Machine-learning estimates, not calculations

Zr on Si's site next to interstitial N in alpha-quartz SiO2 (space group P3221) was studied in ML-predicted hybrid DFT (HSE06), where its pair binding energy for Fermi level at the valence band maximum (isolated defects minus complex) equals 0.59 eV. Within ML-estimated hybrid DFT (HSE06), the complex formed by substitutional C on the Mo site and substitutional N on the S site in molybdenite (molybdenum disulfide) (space group P6<sub>3</sub>/mmc) is found to have a pair binding energy for Fermi level at the valence band maximum (isolated defects minus complex) of 0.31 eV. Within ML-predicted hybrid DFT (HSE06), the complex formed by substitutional B on the Ga site and substitutional Cl on the O site in beta-gallium oxide is found to have a pair binding energy for neutral defects (isolated defects minus complex) of 0.84 eV. The complex formed by substitutional Ga on the O site and an O monovacancy in monoclinic zirconia (space group P2<sub>1</sub>/c) was studied in ML-estimated hybrid DFT (HSE06), where its pair binding energy for neutral defects (isolated defects minus complex) equals 2.68 eV. Within ML-DFT (r2SCAN), Si migration by the interstitial mechanism in CdTe (space group F-43m) (zinc-blende, charge +4) is found to have a migration barrier of 1.3 eV. The complex formed by substitutional As on the O site and substitutional Li on the Al site in sapphire (alumina) was studied in ML-estimated hybrid DFT (HSE06), where its pair binding energy for Fermi level at the valence band maximum (isolated defects minus complex) equals 4.68 eV. The complex formed by substitutional Ta on the Si site and interstitial H in β-silicon nitride was studied in ML-predicted hybrid DFT (HSE06) (remark: shallow levels aren't counted), where its (2+/0) thermodynamic transition level above the valence band edge equals 2.11 eV. The complex formed by substitutional Ni on the Al site and substitutional Zn on the Al site in wurtzite aluminum nitride (space group P6<sub>3</sub>mc) was studied in estimated hybrid DFT (HSE06), where its pair binding energy for neutral defects (isolated defects minus complex) equals 0.3 eV.